Values estimated by a neural network for materials that may not exist.

IrAsTe4 [P2/m]; ML-r2SCAN+rVV10; shear modulus μ 23.1 GPa
BaSn7S8 [R-3c, #167]; ML-HSE06; predicted energy band gap 1.26 eV
Ti6CrRu [R3], (10-14) surface; ML-r2SCAN+rVV10; workfunction 3.62 eV
Mn2ZnBiO5 [C2]; ML-r2SCAN+U and HSE06; clamped-ion dielectric permittivity ε(∞) 5.07
Cd4Te2SeO [I-42m, #121]; ML-r²SCAN; ion-clamped dielectric constant (r²SCAN) 7.70
ZrGeTe3 [R-3, #148]; ML-HSE06; predicted energy band gap 0.53 eV
CuNi4O5 [Pnnm, #58]; ML-r2SCAN+U; conduction-band effective mass 3.9 m0
RbLiZrTe3 [P21/m, #11], absolute temperature 300 K; ML-r2SCAN+rVV10; isotopically pure lattice thermal conductivity 1.08 W/m-K
Bi3InO6 [R-3, #148], nitrogen at the oxygen position, under the most favorable growth conditions for the defect; ML-r2SCAN with HSE06 band edges (remark: further charges may be stable); formation energy ΔE_f with the Fermi level at the center of the bandgap 2.54 eV
crystalline Mo3V/amorphous ZrO2 interface, interfacial oxygen 4.5 nm⁻²; ML-r²SCAN (remark: a learned potential made the glass; this method failed a lab check); effective work function 4.08 eV
a-Ge61Te26Se13; ML-r2SCAN+rVV10 (remark: a learned potential made the glass); formation energy 0.06 eV atom⁻¹
amorphous Fe71P23Hf6; ML-r²SCAN (remark: a learned potential made the glass); mass density (ρ) 7.74 g cm⁻³